| formula | symmetry | system | functional | remark | result |
|---|---|---|---|---|---|
| Y₂Th₂WO₁₀ (yttrium thorium tungsten oxide) | #31 | - | ML-r2SCAN | - | predicted energy band gap 3.30 eV |
| Nb2IrSe6 | C2/m | (101) surface | an ML model of the study of adsorption in HSE06+D4 (starting from r²SCAN's structures) | - | F adsorption energy (HSE06+D4) 0.01 eV |
| NaZnSnPS | R3m | S on Zn's site | ML-r²SCAN+rVV10 with HSE06 band edges | further charges may be stable | acceptor ionization energy (-/0) 0.63 eV |
| RaNi₂As₆PtAu₃ | #156 | - | ML-r2SCAN | - | E_f -0.33 eV/atom |
| SrV₂O₆ (strontium vanadium oxide) | #12 | Sr self-interstitial, at the allowed chemical potentials that minimize its formation energy | ML-r²SCAN with HSE06 band edges | further charges may be stable | formation energy ΔE_f with the Fermi level at the center of the bandgap 1.10 eV |
| Ca3Au on 4H-SiC(000-1) | - | - | ML-r2SCAN | - | specific interface energy γ_i 1.35 J m-2 |
| Sr3As2 | R-3c | temperature: 300 | ML-r²SCAN+D4 | - | r2SCAN-BTE orientationally averaged lattice thermal conductivity at 300 K in the isotopically pure limit 2.13 W/(m·K) |
| AlHPo | Pbca | - | an ML model of a calculation of effective masses (r²SCAN on HSE06+D3's structure, without spin-orbit coupling) | - | direction-averaged hole mass 0.74 m0 |
| MgAu6Zn5 | P1 | - | ML-r2SCAN | - | resistivity ρ at 300 K 10.3 μΩ-cm |
| Y₂MnPdC (yttrium manganese palladium carbide) | #187 | - | ML-r2SCAN | - | predicted energy band gap 0.00 eV |
| Rh₇ZrV₇O₂₉(CO₃) | #8 | (42-1) surface plane | ML-r2SCAN | - | specific surface energy 0.99 J m-2 |
| Ag₆Hg₄Ge₃Se₃S₁₇(1-10) | #2 | - | ML-RPBE | - | energy of hydrogen adsorption with the revised Perdew–Burke–Ernzerhof (RPBE) functional -0.07 eV |
| bismuth(0001) on Zr-terminated strontium zirconate (101) | - | - | ML-r²SCAN+rVV10 with HSE06 band edges | - | n-type SBH 2.61 eV |
| HoNiSb(110) [F-43m]/cuprous oxide (110) [Pn-3m] stack | - | - | ML-r²SCAN+rVV10 | this method failed a lab check | work of separation 2.48 J m-2 |
| 1L-antimonene on an iridium(110) electrode | - | - | ML-r²SCAN+rVV10 | - | work of separation without relaxation 3.72 J m-2 |
| Y₄In₂O (yttrium indium oxide) | #139 | - | ML-r²SCAN+rVV10 | - | incompressibility 71 GPa |